Estimated by a model fitted to DFT

estimated r2SCAN+rVV10 gives fluorite-type PrH2(110) on a D0a TaNi3(001) substrate a work of separation of 2.44 J/m².

estimated r2SCAN+rVV10 gives orthorhombic Hf3AlN(021) on a bcc Ta(110) substrate a work of separation of 4.42 J/m².

estimated r2SCAN+rVV10 predicts that MAX-phase V2GaC(0001) on a tetragonal Y2BiO2(103) substrate has a work of separation of 2.55 J/m².

estimated r2SCAN+rVV10 predicts that Fm-3m Cu(111) on P42/mnm CoF2(100) (remark: this method failed a lab check: work of separation) has a work of separation of 0.71 J/m².

estimated r2SCAN+rVV10 gives fcc Pt(111) on a tetragonal Ta2Si(112) substrate a work of separation of 5.11 J/m².

estimated r2SCAN+rVV10 predicts that R32 Ni3S2(10-11) on Fm-3m Rb2SnCl6(110) (remark: this method failed a lab check: work of separation) has a work of separation of 0.32 J/m².

estimated r2SCAN+rVV10 gives Pnma Nb2C(011) on Fd-3m ZnRh2O4(111) (remark: this method failed a lab check: work of separation) a work of separation of 3.54 J/m².

estimated r2SCAN+rVV10 predicts that rhombohedral Cs2O(0001) on a rhombohedral RhF3(0001) substrate has a work of separation of 1.43 J/m².

estimated r2SCAN+rVV10 predicts that Fm-3m LaMg3(100) on Pnma Cr3C(011) has a work of separation of 2.96 J/m².

estimated r2SCAN+rVV10 gives body-centered tetragonal In(101) on an orthorhombic Ca3GeO(110) substrate (remark: this method failed a lab check: work of separation) a work of separation of 1.39 J/m².

estimated r2SCAN+rVV10 predicts that marcasite-type CuSe2(101) on an orthorhombic PtGe2(010) substrate has a work of separation of 1.15 J/m².

estimated r2SCAN+rVV10 gives fcc Cu(100) on an orthorhombic YSi(111) substrate a work of separation of 2.42 J/m².

estimated r2SCAN+rVV10 predicts that Fm-3m Ni(100) on R-3m B6As(10-11) (remark: this method failed a lab check: work of separation) has a work of separation of 3.43 J/m².

estimated r2SCAN+rVV10 gives cubic GaN(110) on an orthorhombic LaGaO3(100) substrate a work of separation of 2.45 J/m².

estimated r2SCAN+rVV10 predicts that rhombohedral SmSI(0001) on a tetragonal InGaP2(100) [zincblende (110)] substrate has a work of separation of 0.22 J/m².

estimated r2SCAN+rVV10 predicts that cubic LuMg(110) on a cubic ZrMo2(111) substrate has a work of separation of 3.57 J/m².